Neural-network predictions for materials that may not exist (not first-principles results).

Compound	Symmetry	System	Method	Remark	Result
(101) Zr$_3$La$_4$Zn$_2$ surface	I$\bar{4}$	-	ML-r2SCAN+rVV10	-	surface energy 1.19 J/m2
Hf$_2$Ga$_3$–Ga$_2$AsP(001) interface	-	-	ML-r²SCAN	-	interface energy 0.70 J/m²
Sc$_4$CO$_4$	Cmc2$_1$	O on the C site	ML-r2SCAN with HSE06 band edges	further charges may be stable	transition level above valence band (+1/0) 2.06 eV
melt-quenched amorphous Ge$_{0.41}$Y$_{0.31}$Al$_{0.28}$O$_{1.24}$N$_{0.31}$	-	-	ML-HSE	a learned potential made the glass	estimated gap with tail states 4.07 eV